Machine-learning estimates, not calculations

At the estimated r2SCAN+rVV10 level, Nb$_3$Ge (100) [Pm-3n]/Cu$_3$Au (110) [Pm-3m] shows a work of separation W$_{sep}$ of 3.81 J/m^2.
According to estimated r2SCAN+rVV10, I4/mmm Gd2BiO2(101) on R-3m GaGeTe(0001) (remark: this method failed a lab check: work of separation) has a work of separation W$_{sep}$ of 0.65 J/m^2.